These calculated values have been blurred a little, so none is exact.

With exchange and correlation described by approximate PBE0, the transition level above valence band (+1/0) for Sc on Hf's site next to Y on Hf's site in monoclinic HfO2 (P21/c) (remark: the host may rearrange around Sc_Hf–Y_Hf(+1)) is about 1.06 eV.
The approximate HSE number for the transition level above valence band (-1/-2) of the V_{C}-V_{C} associate in cubic diamond (carbon) is about 3.51 eV.
Approximate HSE | the C_{S}-Re_{W} associate in 2H-tungsten disulphide (P63/mmc) | transition level above valence band (0/-1) | 0.98 eV
In the case of the point defect Ga_{Ge} in rutile germanium oxide (P42/mnm), the transition level above valence band (0/-1) from approximate PBE0 is about 1.35 eV.
Here the transition level above valence band (+1/0) for the B_{Ga}-In_{Ga} associate in alpha-gallium(III) nitride is given by approximate r²SCAN as about 0.1 eV.
Next is N on O's site next to Si on Ge's site in rutile GeO2 (P42/mnm) (remark: N_O–Si_Ge(+4) has rearranged away from the named sites), where approximate PBE0 puts the transition level above valence band (+4/0) at 1.4 eV.
The approximate HSE prediction for the transition level above valence band (+1/-2) of the V_{O}-V_{Ti} associate in rutile titania (P42/mnm) (remark: sensitive to the host's soft mode; the host may rearrange around v_O–v_Ti(+1)) is 1.4 eV.
For the transition level above valence band (0/-1) for the point defect Sn_{Si} in alpha-quartz silicon dioxide (P3221), the approximate PBE0 value is 6.78 eV.
